This document contains no calculations or measurements, only machine-learned estimates of what each named method would give. Some random noise has been added.

In ML-estimated r2SCAN, the interfacial work of separation (both surfaces relaxed, impurity retained by the one that binds it more strongly) associated with a layer of RuAl(110) on a substrate of Sr-ended SrZrO₃(101) (orthorhombic perovskite structure) with 1.3e15 Cl atoms per square centimetre sandwiched between them (remark: not checked against measurements) is 1.04 J m-2.
Density functional theory with ML-estimated r²SCAN+rVV10 puts the relaxed separation work (lower of the values for leaving the impurity on the film or on the substrate) for a film of Co(0001) on WSi₂(001) (molybdenum disilicide structure) with Mn at a dose of 1.3e15 cm^-2 at the interface (remark: this method has passed no lab check, and failed one on pairs that react) at 4.6 J m-2.
According to ML-estimated r²SCAN+rVV10, the separation energy per unit area (after relaxation, impurity kept on the side that minimizes the energy) for an overlayer of Co(0001) on ZrO₂(001) (baddeleyite structure) with Cl at 3.7 atoms per nm² at the buried interface (remark: this method failed a lab check: a work of adhesion's change between two substrates) equals 0.77 J m-2.
Modelling the interface between In(101) and VSi-ended V₃Si(001) (A15 structure) containing 9.2 atoms of N per square nanometre (remark: this method has passed no lab check, and failed one on pairs that react) with ML-estimated r²SCAN+rVV10, one finds that the relaxed film-substrate work of separation is 1.27 J m-2.
The ML-estimated r2SCAN interfacial work of separation (both surfaces relaxed, impurity retained by the one that binds it more strongly) for Co(0001) on N-ended MoN(11-20) (δ-MoN structure) with O at 9.9 atoms per nm² trapped beneath the film (remark: not checked against measurements) is 0.4 J m-2.
Based on ML-estimated r²SCAN+rVV10, the interfacial work of separation (both surfaces relaxed, impurity retained by the one that binds it more strongly) for a film of NiAl(110) on N-ended TaN(11-21) (ε-TaN structure) with an amount of Si equivalent to 0.17 ML at the interface (remark: this method has passed no lab check, and failed one on pairs that react) is estimated at about 2.40 J m-2.
In the case of the Rh(111)-on-LiF(001) (rock salt structure) interface carrying B at a coverage of 0.64 ML (remark: this method failed a lab check: a work of adhesion's change between two substrates), the work of separation (relaxed separated slabs minus the joined interface, per unit area, with the impurity on its preferred side) from ML-estimated r²SCAN+rVV10 is 0.37 J m-2.
Method: ML-estimated r²SCAN+rVV10; property: work of separation (relaxed separated slabs minus the joined interface, per unit area, with the impurity on its preferred side); structure: the Ni(111)/LiTaO₃(11-20) (lithium niobate structure) stack with 13.5 H atoms per square nanometre between the layers (remark: this method failed a lab check: a work of adhesion's change between two substrates); value: 0.5 J m-2.
Note on Ag(001) bonded to Nb₂O₅(111) (B-type pentoxide structure) with O at 0.25 monolayer coverage in between (remark: this method failed a lab check: a work of adhesion's change between two substrates): relaxed film-substrate work of separation with ML-estimated r²SCAN+rVV10 is 1.2 J m-2.
In this work, the relaxed separation energy per unit area for Au(001)/MoB₂(10-14) (rhombohedral MoB₂ structure) with C at 1.11 monolayer coverage between film and substrate (remark: this method has passed no lab check, and failed one on pairs that react) at the ML-estimated r²SCAN+rVV10 level is 0.67 J m-2.
[ML-estimated r2SCAN] The relaxed work of separation for the Al₃Sc(111)/MgF₂(110) (rutile structure) junction incorporating 10.1 H atoms per square nanometre (remark: not checked against measurements) is 0.2 J m-2.
